Crystal; Symmetry; Case; Theory; Remark; Result
Y3Ir2AlSb3; P-62m; -; ML-r2SCAN; probably metallic, and in good metals electrons carry most of the heat; minimum lattice thermal conductivity 0.648 W/(m K)
Ta₄Co₅As₅; No. 82; -; ML-r2SCAN; -; elastic constant (C33) 291 GPa
C₃H₄P₄O₂; No. 194; -; ML-r2SCAN+rVV10 shifted to the HSE06 gap; -; birefringence at long wavelengths 0.064
Y₂ScGa₂FePd₂; No. 38; -; ML-r2SCAN; -; reflectance (450 nm) 48.3 %
SnZr2Ga; P63/mmc; -; ML-r2SCAN; -; cohesive energy with spin-orbit coupling 4.84 eV/atom
LiAg₂SbS₄; No. 121; at 300 kelvin; ML-r2SCAN; -; median free path (heat carriers) 5.0 nm
YCr(PO₄)₂; No. 164; -; ML-r2SCAN+U; -; Debye temperature of the mean phonon frequency 948 K
Mg5Ga9Te14Au8; P4mm; -; ML-r2SCAN; -; least unscreened plasma energy over polarisations 0.55 eV